Every entry in this file is a machine-learned estimate of what the listed functional would return, not a calculated or measured result. Some random noise has been added.

For As on C's site next to Ge on Si's site in 4H-SiC (P63mc), the pairing energy (energy cost of separating the pair) for neutral defects expected from ML-predicted HSE is 0.84 eV.
The short answer is that the ML-predicted HSE pair binding energy (energy released on pairing) for neutral defects for a missing N atom adjacent to Cr in an interstitial position in h-BN is about 3.7 eV.
Q: What is the ML-predicted HSE binding energy (positive if they attract) (between neutral defects) for the (V(F) + Se(F)) complex in CaF2 (calcium fluoride) (Fm-3m, No. 225)? A: 3.9 eV.
ML-predicted HSE | the complex formed by a phosphorus substitutional on nitrogen and a cobalt substitutional on boron in h-BN (P6<sub>3</sub>/mmc, no. 194) | binding energy (neutral pair from neutral constituents, positive means attraction) | about 2.5 eV
Property: complex binding energy (energy released on pairing) for neutral defects; system: Mo on B's site next to interstitial Au in cubic BAs (F-43m); ML-predicted HSE value: about 3.4 eV.
For a pair made of interstitial zirconium and strontium substituting for magnesium in B1 MgO, the ML-predicted HSE E<sub>bind</sub> (energy cost of separating the pair) for neutral pair from neutral constituents is about 1.0 eV.
Based on ML-predicted HSE, the E_bind (energy cost of separating the pair) for neutral pair from neutral constituents for Br on O's site next to vanadium on Si's site in α-quartz SiO2 (P3221) is estimated at 1.45 eV.
This section concerns the Na–Au complex (Na_i–Au_i) in magnesium monoxide, whose association energy for neutral pair from neutral constituents (energy released on pairing) in ML-predicted HSE is 4.8 eV.
